Estimates from a network trained on simulations for possibly hypothetical materials

crystal; space group; system; method; remark; result
CaAgP; P63/mmc; -; ML-DFT (PBEsol); -; bulk modulus 69 GPa
FeFrO7P2; P21/c, #14; (001) facet, from the bulk band edges; ML-r²SCAN+U; -; ionization energy 7.4 eV
ErAu on 4H-SiC(0001); -; -; ML-DFT (r2SCAN); -; interface energy 1.5 J/m²
CuPdSc2; P4/mmm, #123; -; ML-DFT (r2SCAN); -; estimated band gap 0.0 eV
AlS26Sb7V4; P-1, #2; -; ML-hybrid DFT (HSE06); -; electronic permittivity 8
Bi2S2Se bilayer; -; -; ML-r²SCAN+rVV10; this method failed a lab check; work of separation 0.28 J/m²
Cs2S3 (dicesium trisulfide); Cmc21, #36; -; ML-r²SCAN+rVV10; -; bulk modulus 16 GPa
glassy Zr0.54Ti0.39Nb0.07O2.03; -; -; ML-DFT (r2SCAN); a learned potential made the glass; static dielectric constant 26
Ti (titanium); P63/mmc, #194; dilute Ca solute; ML-DFT (r2SCAN); -; heat of solution from its element 2.2 eV
As2TeZn2; P2221, #17; neutral missing Zn atom (V_Zn), under zinc-rich conditions; ML-DFT (r2SCAN); -; formation energy 1.9 eV
ZrCo deposited on β-Ga2O3 (100); -; -; ML-DFT (r2SCAN); -; interface energy -3.0 J/m²
NbPt2 deposited on InAs (100); -; -; ML-r²SCAN with HSE06 band edges; this method failed a lab check; electron barrier -0.3 eV
IrPdTi2; Cmmm, #65; (010) facet; ML-DFT (r2SCAN); -; work function 4.3 eV
Cu3Pt4Sn; I4/mmm, #139; (114) facet; ML-DFT (r2SCAN); -; work function 5.0 eV
Ba2Ag2NiO2Se2; I4/mmm; (105) surface, from the bulk band edges; ML-DFT (r2SCAN); -; ionization energy 4.2 eV
Mg6Mn8Co7CuO36; P4/mmm; -; ML-r²SCAN+U; -; estimated band gap 0.3 eV